Approximate values from a learned model for materials that may not exist

With ML-r2SCAN+rVV10, we obtain for BeCl4CsRb (#11) a hole density of states mass of 5.9 m_e.

Calculations on AlGaNb2Zn4 (#123) with ML-r²SCAN yield an elastic constant (C12) of 92 GPa.

With ML-r²SCAN, we obtain for Ca3P8Zn (#4) a Young's modulus of 79 GPa.

With ML-r²SCAN, we obtain for CaPtAgSi2 (P4/nmm) a lowest plasmon of 15.6 eV.

With ML-r²SCAN, we obtain for YScAl6N8 (P-43m) an electron Frohlich coupling of 0.77.

With ML-r²SCAN, we obtain for Ga3La4Ru (#25) a resistivity times mean free path along worst axis of 38.8 ×10⁻¹⁶ Ω m².

With ML-r²SCAN, we obtain for AlRhTa4 (#140) a density of 14.0 g/cm³.

Calculations on Ba2TiS4 (P21/m) with ML-r2SCAN with spin–orbit coupling yield a r2SCAN gap with the coupling of 2.64 eV.

Calculations on potassium oxide (#225) with ML-r2SCAN+rVV10 shifted to the HSE06 gap yield an efficiency of an ideal solar cell 0.5 μm thick by direct absorption of 1.2 %.

With ML-r²SCAN, we obtain for Ge2NiTc (#5) a density of 9.03 g/cm³.

With ML-r²SCAN, we obtain for Li8SbO6 (P-1) a density of 3.24 g/cm³.

Calculations on Dy2SSe2 (#36) with ML-r2SCAN+rVV10 and r2SCAN yield an elastic constant (C66) of 35.6 GPa.

With ML-HSEsol, we obtain for IO2Rb3 (#1) an estimated least direct gap of 3.11 eV.

Calculations on Tl2AgInF6 (Fm-3m) with ML-HSE yield an estimated least direct gap of 4.03 eV.

Calculations on HfSb2O7 (C2/c) with ML-r²SCAN yield a distance to the next valence band of 0.012 eV.

Calculations on GeLu2S9Si2Tl4 (#5) with ML-r2SCAN shifted to the HSE06 gap with spin–orbit coupling yield an onset of direct absorption at 10 per μm of 2.68 eV.